LaNi₂(111) contact to Bi₂TeO₆(111) | ML-r2SCAN+rVV10 with HSE06 band edges (remark: this method failed a lab check) | Schottky barrier Φn: 0.0 eV